{"formula": "CaMg2Cu9", "sg": "P63/mmc, No. 194", "xc": "ML-DFT (r2SCAN)", "G [GPa]": 44.9}
{"formula": "Hf6Ta3Ga4C6", "sg": "P-3m1", "xc": "ML-DFT-PBEsol", "G [GPa]": 121}